Approximate values from a learned model for possibly hypothetical materials.

formula	space group	method	reflectance (λ = 550 nm) [%]
hexagonal YMg4Rh	No. 189	ML-r2SCAN	59.5
Y16Co9Cu	Cmcm	ML-r2SCAN	54.1
rhombohedral Ge5Al9	No. 166	ML-r2SCAN	67.8
Zn12CoAu3	Pmmm	ML-r2SCAN	69.0